These calculated values have been blurred a little, so none is exact.

In the approximate r2SCAN meta-GGA description of the H-F pair (H_i–F_i) in monoclinic zirconium dioxide (remark: F_i–H_i can rearrange into a lower defect), the metastable transition level above valence band (0/-1) is about 4.36 eV.
The migration barrier (along [0 1 0]) obtained with approximate r2SCAN meta-GGA for Ga-vacancy-assisted migration of Ga-site Ge in β-gallium(III) oxide (-2 charge state) is about 3.3 eV.
The approximate HSE06 hybrid DFT functional places the migration barrier (in all three dimensions) for O-vacancy-assisted migration of O-site C in rocksalt magnesium oxide (-2 charge state) at about 4.9 eV.
The approximate r2SCAN meta-GGA result for the unrelaxed work of separation of largely disordered Y3Mo on amorphous HfSiO4 with 4.5 O/nm² between them (remark: a learned potential made the glass) is about 3.4 J/m².
Method: approximate HSE06 hybrid DFT; property: shift of the band offsets (In0.5Al0.5P less In0.5Ga0.5P); structure: arsenic occupying the phosphorus site at the boundary between the In0.5Al0.5P layer and the underlying In0.5Ga0.5P(001) (at a coverage of 1.55 × 10¹⁴ atoms cm⁻²); value: -0.03 eV.
According to approximate PBE0, the binding energy (positive if they attract) (F_O(+1) + v_N(+1) → F_O–v_N(+2)) for F on O's site next to a vacancy of N in Si2N2O (Cmc21) (remark: F_O–v_N can rearrange into a lower defect; v_N can rearrange into a lower defect) equals about -0.70 eV.
In this work, the upper bound on the migration barrier (in all three dimensions) for Au hopping between interstitial positions in zircon-type ZrSiO4 (-1 charge state) at the approximate r2SCAN meta-GGA level is about 0.8 eV.
Turning to the Ti-Ge pair (Ti_Al–Ge_Al) in 2H-aluminum nitride, the approximate PBE0 transition level above valence band (-1/-2) amounts to about 5.9 eV.
In the case of a Ni (110)/Sc4C3 (110) Schottky contact (remark: this method failed a lab check: a barrier's change between two metals on one substrate), the hole barrier from approximate r2SCAN+rVV10 with HSE06 band edges is 0.17 eV.
